Machine-learning estimates, not calculations

With ML-r²SCAN+rVV10, we obtain for cubic copper niobium selenide (110) with an orthorhombic YGe (001) overlayer (remark: this method failed a lab check: work of separation) an ideal work of separation (W_sep) of 1.33 J/m^2.
Calculations on I4/mcm Zr2Ni(110) on Cmcm ScGe(111) with ML-r²SCAN+rVV10 yield an ideal work of separation (W_sep) of 2.63 J/m^2.
Calculations on Im-3m Fe(110) on Pnma CoB(001) with ML-r²SCAN+rVV10 yield an ideal work of separation (W_sep) of 4.5 J/m^2.
Calculations on cubic FeCo (110) with a cubic LaPd₃ (110) overlayer with ML-r²SCAN+rVV10 yield an ideal work of separation (W_sep) of 3.35 J/m^2.